non-crystalline Co58B29Si13 by ML-r2SCAN meta-GGA (remark: a learned potential made the glass; the modulus is about 15% above a fully relaxed glass's) -> Young's modulus 209 GPa